Estimated by a model fitted to DFT

| formula | method | remark | work of separation [J/m²] |
|---|---|---|---|
| PtGe2 (101) deposited on SnO2 (110) | ML-estimated r2SCAN+rVV10 | this method failed a lab check: work of separation | 1.37 |